Estimates from a network trained on simulations (not simulated directly):

ML-DFT (r2SCAN) run on Rh2Si on H-terminated diamond(001) finished: areal energy density of the interface = 1.93 J/m^2
ML-DFT (r2SCAN) run on Sn–InAlP2(001) interface finished: areal energy density of the interface = 0.37 J/m^2
ML-DFT (r2SCAN) run on Ni3Sb–Si(110) interface finished: areal energy density of the interface = -0.32 J/m^2
ML-DFT (r2SCAN) run on Mg–diamond(100) interface finished: areal energy density of the interface = 3.50 J/m^2
ML-DFT (r2SCAN) run on Pd5B2–6H-SiC(0001) interface finished: areal energy density of the interface = 1.28 J/m^2
ML-DFT (r2SCAN) run on NbCrN on ZnSe(001) finished: areal energy density of the interface = 0.04 J/m^2
ML-DFT (r2SCAN) run on YPt2–AlN(10-10) interface finished: areal energy density of the interface = 1.58 J/m^2
ML-DFT (r2SCAN) run on ErSb–α-Ga2O3(0001) interface finished: areal energy density of the interface = -3.31 J/m^2
ML-DFT (r2SCAN) run on YB12–Ge(100) interface finished: areal energy density of the interface = 1.55 J/m^2
ML-DFT (r2SCAN) run on ScPt–F-terminated diamond(111) interface finished: areal energy density of the interface = -4.92 J/m^2
ML-DFT (r2SCAN) run on Mo3Ge–AlN(0001) interface finished: areal energy density of the interface = 2.55 J/m^2
ML-DFT (r2SCAN) run on NiAl–Ga2AsP(001) interface finished: areal energy density of the interface = 1.30 J/m^2